{"compound": "I4/mcm Ta2Ni(110) on R-3m Sb2Te2Se(0001)", "method": "ML-r2SCAN+rVV10 with HSE06 band edges", "remark": "this method failed a lab check", "Schottky barrier height for electrons [eV]": -0.09}
{"compound": "Nb2WGe6", "space_group": "C222", "method": "ML-r2SCAN", "ΔE_f [eV atom⁻¹]": -0.13}
{"compound": "Sc2Se3", "space_group": "Fddd", "system": "interstitial H", "method": "an ML model of the study of a defect (r2SCAN, against HSE06's band edges)", "remark": "further charges may be stable", "ΔH_f of the defect at E_F = E_VBM + E_g/2 in its most favorable growth limit [eV]": 1.41}
{"compound": "BSb", "space_group": "F-43m", "system": "Si on B's site", "method": "ML-r2SCAN+rVV10 with HSE06 band edges", "remark": "further charges may be stable", "ε(0/−) − E_v [eV]": 1.32}
{"compound": "PbZrO3/La0.5Y0.5LuO3 on Sr0.5Pb0.5Zr0.5Sn0.5O3(001)", "method": "an ML model of a dielectric-dependent hybrid with spin–orbit coupling", "remark": "this method failed a lab check", "valence band offset (PbZrO3 relative to La0.5Y0.5LuO3) [eV]": 0.29}
{"compound": "IrPTe", "space_group": "P213", "method": "ML-r2SCAN", "shear modulus [GPa]": 115}
{"compound": "InAs/In0.1875Ga0.8125As0.5Sb0.5 heterostructure grown on In0.75Al0.25P(001)", "method": "ML-HSE06 with spin–orbit coupling", "remark": "this method failed a lab check", "valence band offset (InAs relative to In0.1875Ga0.8125As0.5Sb0.5) [eV]": -0.33}
{"compound": "GaP/InGaP (In content 31.25%) heterostructure grown on InAs(001)", "method": "ML-HSE06 with spin–orbit coupling", "remark": "this method failed a lab check", "conduction band offset (In0.3125Ga0.6875P relative to GaP) [eV]": 0.19}
{"compound": "CeBeGe", "space_group": "P6_3/mmc", "system": "paired Ce-on-Ge and Ge-on-Ce antisites, charge: 0", "method": "ML-r2SCAN", "swap energy ΔE_swap for two nearby atoms [eV]": 5.68}
{"compound": "W (110)/LaScO3 (001) (orthorhombic perovskite type) interface", "method": "ML-r2SCAN+rVV10 with HSE06 band edges", "Schottky barrier height for electrons [eV]": 1.77}
{"compound": "Ge2Te(21-30) slab", "space_group": "P6_3/mmc", "method": "ML-r2SCAN+rVV10", "electron work function [eV]": 4.49}
{"compound": "PbCu3TeO7(100) slab", "space_group": "Pnma", "system": "from the bulk band edges", "method": "ML-r2SCAN", "E_vac − E_VBM [eV]": 5.31}
{"compound": "LaTa7O19", "space_group": "P-6c2", "method": "ML-r2SCAN", "orientation-averaged linear expansion coefficient α(300 K) [ppm/°C]": 4.6}
{"compound": "ordered Mg0.8Cd0.2S", "space_group": "R-3m", "method": "ML-r2SCAN", "effective hole mass [m₀]": 1.11}
{"compound": "SrLaFe2Si2", "space_group": "P-3m1", "method": "ML-r2SCAN", "shear modulus [GPa]": 33.1}
{"compound": "trigonal CaMg2Bi2 (0001) with a rhombohedral NaInSe2 (10-14) overlayer", "method": "ML-r2SCAN+rVV10 with HSE06 band edges", "valence band offset (NaInSe2 relative to CaMg2Bi2) [eV]": -2.33}
{"compound": "Ba5Rh3N3", "space_group": "P-62m", "system": "(10-11) surface", "method": "ML-r2SCAN", "electron work function [eV]": 2.24}
{"compound": "Li dissolved in Cu at 900 K", "method": "ML-r2SCAN", "grain boundary segregation free energy [eV]": -0.23}
{"compound": "Hf3Pb in contact with a-Al2O3", "method": "ML-r2SCAN", "remark": "a learned potential made the glass; this method failed a lab check", "eWF [eV]": 3.84}
{"compound": "YSr3As3", "space_group": "Pnma", "method": "ML-r2SCAN", "high-frequency dielectric constant ε_∞ (r2SCAN)": 7.97}
{"compound": "largely disordered CrMg in contact with a-ZrO2, interfacial oxygen 4.5 nm⁻²", "method": "ML-r2SCAN", "remark": "a learned potential made the glass; this method failed a lab check", "eWF [eV]": 3.50}
{"compound": "Zn (0001)/Y2O3 (110) (bixbyite type) interface", "method": "ML-r2SCAN+rVV10 with HSE06 band edges", "Schottky barrier height for electrons [eV]": 2.13}
{"compound": "Be2Ti3O8", "space_group": "R-3m", "system": "neutral vacancy on the O sublattice (VO), O-rich", "method": "ML-r2SCAN", "defect formation energy [eV]": 5.04}
{"compound": "Rb2CdGeS4", "space_group": "Pmn2_1", "system": "neutral vacancy on the S sublattice (VS), S-rich", "method": "ML-HSE06", "defect formation energy [eV]": 2.01}